Surrogate-model predictions for real and hypothetical materials (not first-principles results).

NiHfSe3 (P-43m) | ML-DFT-PBEsol | estimated bandgap: 0.0 eV
Ti4ScP6 (Cmcm), (130) surface | ML-DFT-r2SCAN | work function φ: 4.4 eV
monolayer WSi2N4/palladium ditelluride | ML-r2SCAN+rVV10 with HSE06 band edges (remark: this method failed a lab check) | n-SBH: 1.7 eV
SiPN3 (Pmn2_1), (210) surface, from the bulk band edges | ML-DFT-r2SCAN | ionization energy: 7.3 eV
CoCs2SiO4 (Cmc2_1) | ML-r2SCAN+U (remark: without LO-TO splitting) | ω_max(Γ): 973 cm⁻¹
Sc3Pd2Al (P4/mmm) | ML-DFT-r2SCAN | heat of formation: -0.8 eV per atom
argyrodite (Ag8GeS6), Al on the Ge site (Al(Ge)) | ML-DD-RSH-CAM (remark: further charges may be stable) | ε(0/-) − Ev: 0.1 eV
SiO2 (C2/c), interstitial Mg | an ML model of the study of a defect (r2SCAN, against HSE06's band edges) (remark: further charges may be stable) | E_form (mid-gap Fermi level, growth conditions favoring the defect): 1.8 eV
U8O (I4/mmm), (103) surface | ML-DFT-r2SCAN | work function φ: 3.5 eV
Mg2CoB2 (Immm), (211) surface | ML-RPBE | E_ads of OOH (RPBE): 2.1 eV
magnesium dichromate (Cmmm) | ML-DFT-HSE06 | static relative permittivity: 5.5
ordered Ga0.25Al0.75Sb (P-43m), Si on the Al site (Si(Al)) | ML-DFT-HSE06 (remark: further charges may be stable) | ε(+/0) − Ev: 1.1 eV
In0.0625Al0.4375Ga0.5N/In0.125Al0.4375Ga0.4375N heterostructure on GaN(0001) | ML-HSE06+SOC (remark: this method failed a lab check) | conduction band discontinuity ΔEc (positive if higher in the second layer): -0.2 eV
ordered Cd0.5Zn0.5S2 (P2_1/c) | ML-HSEsol (remark: without LO-TO splitting) | ω_max(Γ): 525 cm⁻¹
Fm-3m CdO(100) on Fm-3m CaF2(110) | ML-r2SCAN+rVV10 (remark: this method failed a lab check) | ideal work of separation (W_sep): 0.7 J/m^2
Zn3IrBa (Imma), (100) surface | ML-DFT-r2SCAN | work function φ: 3.2 eV